Estimated by a model fitted to DFT

Compound, Functional, Remark, W_sep [J/m²]
HoRh (110) (Pm-3m) on top of TaTe2 (20-1) (C2/m), ML-r2SCAN+rVV10, -, 1.52
YSi (001) (Cmcm) on top of HfO2 (10-1) (P21/c), ML-r2SCAN+rVV10, this method failed a lab check: work of separation, 1.59